Machine-learning estimates, not calculations

Task: estimate the ML-HSE06 result for carbon incorporated on the nitrogen sublattice next to a vanadium interstitial in GaN.
Answer: binding energy (neutral defects, positive if bound) 3.21 eV